Within ML-r²SCAN+rVV10, a-(Al2O3)0.36(HfO2)0.529(Ga2O3)0.11 (remark: a learned potential made the glass) is found to have a formation energy of -3.24 eV/atom. amorphous In54Al19Ga16Sn11 oxide was studied in ML-r²SCAN+rVV10 (remark: a learned potential made the glass), where its formation energy equals -2.07 eV/atom.